Properties predicted by machine learning for real and hypothetical materials

compound & symmetry & case & functional & remark & result \\
\hline
Ni2MoO4 & Fddd & (111) surface, from the bulk band edges & ML-r2SCAN meta-GGA & - & VBM depth below vacuum 4.95 eV \\
W11C16N & I4mm & (100) surface & ML-r2SCAN meta-GGA & - & surface energy γ 3.00 J m⁻² \\
amorphous Ge10Sb11Se61S18 & - & - & an ML model of a learned potential & - & volumetric mass density 4.05 g cm⁻³ \\
CsF (110) covered by CoAsS (120) & - & - & ML-r2SCAN+rVV10 & this method failed a lab check & work of interfacial separation 0.30 J m⁻² \\
KTa0.25Nb0.75O3/BiInO3 on LaIn0.5Lu0.5O3(001) & - & - & an ML model of a dielectric-dependent hybrid+SOC & this method failed a lab check & valence band offset (KTa₀.₂₅Nb₀.₇₅O₃ relative to BiInO₃) -0.31 eV \\
Fm-3m CaSe(100) on Pnma CuSbS2(001) & - & - & ML-r2SCAN+rVV10 with HSE06 band edges & - & valence band offset (CaSe relative to CuSbS₂) 0.10 eV \\
K (110)/Al₂O₃ (112̄0) (corundum type) & - & - & ML-r2SCAN+rVV10 & this method failed a lab check & work of separation (WoS) 0.59 J m⁻² \\
AlGa₇Bi₂₄O₄₈ & Cm & (010) facet & ML-r2SCAN meta-GGA & - & surface energy γ 0.63 J m⁻² \\